These calculated values have been blurred a little, so none is exact.

We consider Co migration by the interstitial mechanism in WSe2 (P63/mmc, bulk 2H, charge 0, unpaired electrons: 1) (remark: At the lowest form or the saddle a carrier is only weakly bound, and spreads over much of the supercell), for which the approximate r²SCAN upper bound on the migration barrier (in all three dimensions) is about 1.72 eV.
For the anosovite-type Ta3N5(001)/cubic GaSb(110) heterointerface, we find the approximate r²SCAN+rVV10 with HSE06 band edges conduction offset (film less substrate) to be -0.62 eV.
The entry for a defect pair of interstitial H and interstitial H in cubic Sc2O3 records the approximate HSE transition level below conduction band (0/-2) as about 1.57 eV.
The value we adopt for the approximate r²SCAN metastable transition level above valence band (+1/0) of a defect pair of a vacancy on the Al sublattice and Al-site Mg in theta-Al2O3 (remark: the host may rearrange around Mg_Al–v_Al(+1); Mg_Al–v_Al can rearrange into a lower defect) is about -0.08 eV.
The approximate r²SCAN (VASP, relaxed, k points: 4) value of the shift of the electron barrier for As for Si in plane 5 (site 1, with 2 Ge and 2 Si as neighbours) at a contact of amorphous Ti0.50(Si,Ge)0.50 on Si0.5Ge0.5, sample 2 is -0.7 eV.
Property: vacancy formation energy; system: diffusion of Al-site vanadium via Al vacancies in Al (No. 225, fcc); approximate r²SCAN value: about 0.99 eV.
With approximate HSE, the segregation energy (from the interior of Si) for P_Ge or P_Si at the Ge/Si(111) interface (1.95×10¹⁴ atoms/cm²) is -0.01 eV.
In the approximate r²SCAN description of a defect pair of interstitial O and O-site F in hexagonal La2O3 (No. 164) (remark: the host may rearrange around F_O–O_i(+1); F_O–O_i(-1) has rearranged away from the named sites), the transition level above valence band (+1/-1) is 0.4 eV.
Applied to 1L ZrSe3/Sb(01-12) (remark: the sheet didn't stay whole), approximate r²SCAN+rVV10 gives the unrelaxed work of separation as 0.20 J/m².
